Machine-learning estimates, not calculations

a film of P-3m1 Mg3Sb2(0001) on Pnma Sb2S3(100) was studied in ML-r²SCAN+rVV10, where its work of separation equals 0.55 J/m^2.
Within ML-r²SCAN+rVV10, a film of R-3m KTbS2(10-14) on P63/mmc WSe2(0001) is found to have a work of separation of 0.29 J/m^2.
Within ML-r²SCAN+rVV10, a film of Pnnm CrB4(101) on P4/nmm SnO(001) (remark: this method failed a lab check: work of separation) is found to have a work of separation of 1.58 J/m^2.
Pmmn Cu3Sn(001) on F-43m ZnS(100) was studied in ML-r²SCAN+rVV10 (remark: this method failed a lab check: work of separation), where its work of separation equals 0.89 J/m^2.
Pm-3m ErMg(111) on Im-3m Nb(111) was studied in ML-r²SCAN+rVV10, where its work of separation equals 3.08 J/m^2.
a film of C2/c SrGeO3(11-1) on Fm-3m PrN(100) was studied in ML-r²SCAN+rVV10, where its work of separation equals 0.66 J/m^2.
Within ML-r²SCAN+rVV10, a film of P-31m CaSb2O6(10-12) on P4/nmm BiOF(001) is found to have a work of separation of 0.77 J/m^2.
Cmcm SnSe(010) on I-4 Cu2ZnGeTe4(001) was studied in ML-r²SCAN+rVV10, where its work of separation equals 0.61 J/m^2.
a film of P63/mmc PtSb(10-10) on I-42d ZnSiAs2(101) was studied in ML-r²SCAN+rVV10 (remark: this method failed a lab check: work of separation), where its work of separation equals 0.86 J/m^2.
Within ML-r²SCAN+rVV10, Pm-3m YZn(110) on C2/m Ni3Sn4(001) is found to have a work of separation of 2.42 J/m^2.
Within ML-r²SCAN+rVV10, a film of R-3m PdCoO2(01-12) on I4/mmm VNi3(112) is found to have a work of separation of 3.2 J/m^2.
a film of Pnma PtSi(100) on P63mc AlN(0001)A was studied in ML-r²SCAN+rVV10 (remark: this method failed a lab check: work of separation), where its work of separation equals 4.03 J/m^2.
a film of Pnnm CrB4(100) on P63/mcm Zr5Al3C(10-10) was studied in ML-r²SCAN+rVV10, where its work of separation equals 4.66 J/m^2.
Within ML-r²SCAN+rVV10, a film of P6/mmm TaB2(10-11) on R-3m LiPb(11-20) is found to have a work of separation of 1.5 J/m^2.
a film of I4/m Nb4N5(100) on C2/m MgV2O6(10-1) was studied in ML-r²SCAN+rVV10 (remark: this method failed a lab check: work of separation), where its work of separation equals 1.65 J/m^2.
Within ML-r²SCAN+rVV10, a film of I41/amd Sn(100) on R-3m Bi4Te3(10-14) (remark: this method failed a lab check: work of separation) is found to have a work of separation of 0.71 J/m^2.
a film of P63/mmc Ta2GaC(0001) on Pbcm PbO(100) was studied in ML-r²SCAN+rVV10 (remark: this method failed a lab check: work of separation), where its work of separation equals 1.18 J/m^2.
a film of Fd-3m YRh2(100) on P63/mmc Ru(10-10) was studied in ML-r²SCAN+rVV10, where its work of separation equals 4 J/m^2.
Within ML-r²SCAN+rVV10, a film of I4/mmm NbGa3(112) on Pnma Ru4Si3(001) is found to have a work of separation of 3.47 J/m^2.
Within ML-r²SCAN+rVV10, a film of I-42m V3S(101) on P42/mnm MoO2(100) is found to have a work of separation of 3.02 J/m^2.
Im-3m Mo(110) on Pm-3m NbO(100) was studied in ML-r²SCAN+rVV10, where its work of separation equals 4.63 J/m^2.
Within ML-r²SCAN+rVV10, a film of P63/mmc Hf(10-10) on P-3m1 Ta2C(0001) is found to have a work of separation of 4.7 J/m^2.
Within ML-r²SCAN+rVV10, a film of Pm-3m YbPd(111) on P63/mmc Hf(10-10) is found to have a work of separation of 3.32 J/m^2.
a film of Pm-3m SmRh(100) on Fd-3m Bi2Ru2O7(100) was studied in ML-r²SCAN+rVV10, where its work of separation equals 4.46 J/m^2.